# Output of a DFT surrogate (not first-principles results)

An As_O center in Mg2O7P2 (C2/m, No. 12) was studied in ML-r2SCAN with HSE06 band edges (remark: further charges may be stable), where its acceptor level (0/−) above Ev equals 3.54 eV.
A Nb_i center in NbO4Y (C2/c, No. 15) was studied in ML-r2SCAN with HSE06 band edges (remark: further charges may be stable), where its acceptor level (0/−) above Ev equals 4.29 eV.